Estimates from a network trained on simulations for known or invented materials (not calculations):

When Al₂GeN₄Zn [I4̄2m] is calculated with ML-r2SCAN meta-GGA, the hole effective mass mh* is 1.27 m_0.

We ran ML-r2SCAN meta-GGA on FrAu(SO4)2 [C2/c] and found that its static εr is 5.89.